Estimated by a model fitted to DFT

At the surrogate r2SCAN+rVV10 level, a cubic YZn(100)/cubic Y2Ti2O7(100) junction (remark: this method failed a lab check: work of separation) shows a work of separation of 2.07 J/m2.
According to surrogate r2SCAN+rVV10, a hexagonal Si3N4(10-10)/rhombohedral NaInSe2(10-14) junction has a work of separation of 1.23 J/m2.
According to surrogate r2SCAN+rVV10, I41/amd ScPO4(100) on P42/mnm GeO2(110) has a work of separation of 0.34 J/m2.
According to surrogate r2SCAN+rVV10, an orthorhombic Ir3Si4(100)/hexagonal NbN(10-11) junction has a work of separation of 3.71 J/m2.
At the surrogate r2SCAN+rVV10 level, a cubic LaB6(111)/cubic Cu(100) junction shows a work of separation of 2.3 J/m2.
According to surrogate r2SCAN+rVV10, a cubic CoAl(110)/cubic AlAs(110) junction (remark: this method failed a lab check: work of separation) has a work of separation of 2 J/m2.
At the surrogate r2SCAN+rVV10 level, a hexagonal Er(0001)/cubic ScRh3(111) junction shows a work of separation of 3.94 J/m2.
At the surrogate r2SCAN+rVV10 level, a cubic ScPt(110)/trigonal Ta2N(0001) junction shows a work of separation of 3.72 J/m2.
According to surrogate r2SCAN+rVV10, Fm-3m Ag(100) on P-421m BaSe3(001) (remark: this method failed a lab check: work of separation) has a work of separation of 1.19 J/m2.
At the surrogate r2SCAN+rVV10 level, an orthorhombic ThS2(100)/tetragonal LaOBr(001) junction shows a work of separation of 0.23 J/m2.
According to surrogate r2SCAN+rVV10, a cubic PrCd(111)/tetragonal TaRu(101) junction has a work of separation of 2.84 J/m2.
According to surrogate r2SCAN+rVV10, P-62m Pt2Ge(10-10) on I41/a AgTcO4(101) (remark: this method failed a lab check: work of separation) has a work of separation of 0.99 J/m2.
At the surrogate r2SCAN+rVV10 level, an orthorhombic ZnAs(001)/orthorhombic Ag2BaSnSe4(010) junction shows a work of separation of 0.43 J/m2.
According to surrogate r2SCAN+rVV10, I-42d SiO2(001) on P-3m1 CaZn2As2(0001) has a work of separation of 1.11 J/m2.
At the surrogate r2SCAN+rVV10 level, an orthorhombic CuSbS2(001)/cubic TlBr(100) junction shows a work of separation of 0.33 J/m2.
At the surrogate r2SCAN+rVV10 level, an orthorhombic CrB4(101)/cubic Si(110) junction (remark: this method failed a lab check: work of separation) shows a work of separation of 2.63 J/m2.
According to surrogate r2SCAN+rVV10, Pm-3m MgAu(110) on I4/mmm La2BiO2(101) has a work of separation of 1.26 J/m2.
At the surrogate r2SCAN+rVV10 level, a cubic ScB12(110)/cubic Au(100) junction shows a work of separation of 2.87 J/m2.
According to surrogate r2SCAN+rVV10, Cmc21 Ag5SbS4(110) on P212121 BaGeO3(001) has a work of separation of 0.37 J/m2.
According to surrogate r2SCAN+rVV10, a cubic Pt(110)/cubic LaSe(100) junction has a work of separation of 3.15 J/m2.
At the surrogate r2SCAN+rVV10 level, P63/mmc Nb2GaC(0001) on Fm-3m KH(100) (remark: this method failed a lab check: work of separation) shows a work of separation of 0.83 J/m2.
According to surrogate r2SCAN+rVV10, a cubic HfO2(110)/monoclinic BaBiO3(10-1) junction has a work of separation of 2.04 J/m2.
According to surrogate r2SCAN+rVV10, a cubic Fe(110)/cubic Pd3Sn(111) junction has a work of separation of 3.66 J/m2.
According to surrogate r2SCAN+rVV10, a hexagonal Er(0001)/tetragonal W5Si3(110) junction has a work of separation of 3.72 J/m2.